Estimates, from a fitted model

For each compound: ML-estimated fundamental band gap [electron-volts]; ML-estimated thermal conductivity [W/(m K)]; ML-estimated elastic modulus E [gigapascals]; ML-estimated linear thermal expansion coefficient [10⁻⁶/K]
NdTaO2Cl, 0.8 2.79 130 10.3
Dy₄GaSbSe₉, 1.5 0.62 71 12.4
Br₄I₂PtRb₂, 1.5 0.52 18 42.7
Li3As0.8P0.2, 1.8 3.38 78 23.8
FeAgSe₁.₈S₀.₂, 0.39 1.62 37 10.2
Cu8WSe7S9, 1.2 2.38 43 13.4
Lu₀.₉₅Nd₀.₀₅CuB₅O₁₀, 3.6 6.0 220 4.7
CuNa₂S₄V (Fddd, No. 70), 1.7 1.56 29 21.7
Fe₃O₈Re, 1.6 6.3 200 7.8
Na₄O₁₂Si₃Ti₂, 4.1 3.07 140 10.6
Al₀.₂Tb₁.₈O₃, 5.2 3.17 170 8.6
Bi₂Se₀.₃S₂.₇, 1.0 0.73 50 15.4
Pt₃Se₈Ta₂, 0.71 2.69 55 12.7
Cd2GaAgSe4, 1.4 1.24 46 5.3
As₂Li₂Sc₂Se₁₁Sr₂, 1.5 0.83 45 17.0
O₀.₀₅Se₀.₉₅Ga, 2.1 10.2 49 9.7
RuSi₀.₁₅Ge₀.₈₅, 0.21 4.62 220 9.8
Pnma Tl2TeSe3, 1.1 0.433 28 20.1
R3c Ag3As0.09Sb0.91S3, 2.0 0.297 18 17.2
Ag₃Bi₂Cl₉, 2.8 0.291 20 24.3
B₃NaO₆Zn, 4.3 3.11 65 16.3
Pnma Sn0.92Ge0.08S, 1.1 1.04 47 14.7
O₃SbSc, 3.6 4.13 80 10.2
Ba₂EuO₁₅Y₈, 4.0 2.45 170 9.2